ML estimates for real and hypothetical materials.

compound; symmetry; case; method; result
NdZnInGa4O10; Imma, No. 74; T/K = 300; ML-r²SCAN; tunnelling percent of conductivity 17.7
CaMnP4O12; C2/c, No. 15; -; ML-r²SCAN; lead of parallel spins over the best other order 0 meV per magnetic atom
PbZr2NbO; P4/mmm, No. 123; -; ML-r²SCAN; interband ε2 (0.75 eV) 45.5
BaYO(BO3); Pnma; -; ML-r2SCAN+SOC; valence spin splitting 0.00 meV
Sc2ZnB2; Cmmm, No. 65; -; ML-r²SCAN; lowest plasma frequency 4.09 eV
CeNi3Al2; P6/mmm, No. 191; -; ML-r2SCAN+rVV10; size of the spin polarisation at Fermi level 6.9 %
C5H5ClN2; P2_1/c, No. 14; -; ML-r2SCAN+rVV10; longitudinal sound speed 3.55 km/s
Li2AuSn; P4/mmm; -; ML-r²SCAN; resistivity times mean free path 10.3 ×10⁻¹⁶ Ω m²